A fitted model's guesses (not simulated directly).

When an Er₅Ga₃ contact on GaP(110) is calculated with ML-r2SCAN with HSE06 band edges (remark: this method failed a lab check; 4f levels left out), the ΦBn is 1.0 eV. When a TiNi contact on c-BN(110) is calculated with ML-r2SCAN with HSE06 band edges (remark: this method failed a lab check), the ΦBn is 3.2 eV. We ran ML-r2SCAN with HSE06 band edges on a Ti₃Pt contact on c-BN(110) (remark: this method failed a lab check) and found that its ΦBn is 3.2 eV. When a LaS contact on AlGaSb₂(001) is calculated with ML-r2SCAN with HSE06 band edges (remark: this method failed a lab check), the ΦBn is 0.6 eV. We ran ML-r2SCAN with HSE06 band edges on an Au₅Sn contact on 3C-SiC(110) (remark: this method failed a lab check) and found that its ΦBn is 0.4 eV. We ran ML-r2SCAN with HSE06 band edges on ZrOs2 on AlGaN2(000-1) (remark: this method failed a lab check) and found that its ΦBn is 1.4 eV. We ran ML-r2SCAN with HSE06 band edges on ZrIr3 on Si(001) (remark: this method failed a lab check) and found that its ΦBn is 0.5 eV. We ran ML-r2SCAN with HSE06 band edges on a PtSn contact on O-terminated diamond(110) (remark: this method failed a lab check) and found that its ΦBn is 3.6 eV. When an AuIn₂ contact on InGaP₂(110) is calculated with ML-r2SCAN with HSE06 band edges (remark: this method failed a lab check), the ΦBn is 1.0 eV. When a TaSn₂ contact on N-terminated diamond(110) is calculated with ML-r2SCAN with HSE06 band edges (remark: this method failed a lab check), the ΦBn is 2.5 eV. When an ErAu contact on Ge(100) is calculated with ML-r2SCAN with HSE06 band edges (remark: this method failed a lab check; 4f levels left out), the ΦBn is 0.2 eV. When a ZrAg contact on β-Ga₂O₃(001) is calculated with ML-r2SCAN with HSE06 band edges (remark: this method failed a lab check), the ΦBn is -0.1 eV. When a Ta₅B₆ contact on Ga₂AsSb(110) is calculated with ML-r2SCAN with HSE06 band edges (remark: this method failed a lab check), the ΦBn is 0.0 eV. When a TiIr contact on ZnTe(001) is calculated with ML-r2SCAN with HSE06 band edges (remark: this method failed a lab check), the ΦBn is 1.2 eV. We ran ML-r2SCAN with HSE06 band edges on a HfCo contact on Si(110) (remark: this method failed a lab check) and found that its ΦBn is 0.4 eV. When an YC₂ contact on AlGaSb₂(110) is calculated with ML-r2SCAN with HSE06 band edges (remark: this method failed a lab check), the ΦBn is 0.3 eV. We ran ML-r2SCAN with HSE06 band edges on a Nb₃In contact on ZnO(000-1) (remark: this method failed a lab check) and found that its ΦBn is 0.2 eV. When a TaRh₃ contact on InAlP₂(110) is calculated with ML-r2SCAN with HSE06 band edges (remark: this method failed a lab check), the ΦBn is 1.1 eV. We ran ML-r2SCAN with HSE06 band edges on ScB12 on InAlP2(110) (remark: this method failed a lab check) and found that its ΦBn is 0.8 eV. When an OsB₂ contact on SiGe(100) is calculated with ML-r2SCAN with HSE06 band edges (remark: this method failed a lab check), the ΦBn is 0.7 eV. When Ta3Au on AlGaN2(0001) is calculated with ML-r2SCAN with HSE06 band edges (remark: this method failed a lab check), the ΦBn is 0.9 eV. When a La₂Ni₃ contact on AlGaN₂(0001) is calculated with ML-r2SCAN with HSE06 band edges (remark: this method failed a lab check), the ΦBn is 0.9 eV. We ran ML-r2SCAN with HSE06 band edges on NiP on InGaAs2(001) (remark: this method failed a lab check) and found that its ΦBn is 0.0 eV. We ran ML-r2SCAN with HSE06 band edges on a Gd₅Si₃ contact on AlGaN₂(10-10) (remark: this method failed a lab check; 4f levels left out) and found that its ΦBn is 1.6 eV. We ran ML-r2SCAN with HSE06 band edges on ZrB12 on Ge(001) (remark: this method failed a lab check) and found that its ΦBn is 0.5 eV. When a LaRu₂ contact on Ge(111) is calculated with ML-r2SCAN with HSE06 band edges (remark: this method failed a lab check), the ΦBn is 0.5 eV. When a Pd contact on 3C-SiC(100) is calculated with ML-r2SCAN with HSE06 band edges (remark: this method failed a lab check), the ΦBn is 0.7 eV. We ran ML-r2SCAN with HSE06 band edges on a MoNi₄ contact on diamond(100) (remark: this method failed a lab check) and found that its ΦBn is 4.4 eV. We ran ML-r2SCAN with HSE06 band edges on PtGa2 on AlN(10-10) (remark: this method failed a lab check) and found that its ΦBn is 3.0 eV. We ran ML-r2SCAN with HSE06 band edges on a V₂AlC contact on ZnO(000-1) (remark: this method failed a lab check) and found that its ΦBn is 0.0 eV. We ran ML-r2SCAN with HSE06 band edges on a TiCr₂ contact on InP(110) (remark: this method failed a lab check) and found that its ΦBn is 0.3 eV. When RhO2 on ZnO(000-1) is calculated with ML-r2SCAN with HSE06 band edges (remark: this method failed a lab check), the ΦBn is 1.5 eV.